Task: estimate the ML-r²SCAN+rVV10 with HSE06 band edges result for the GeSe(001)/K3P(0001) heterojunction.
Answer: valence band offset E_v(GeSe) − E_v(K3P) -0.4 eV

Task: estimate the ML-r2SCAN result for the WGe2/ZnS(110) metal-semiconductor junction.
Answer: interfacial energy 1.4 J/m2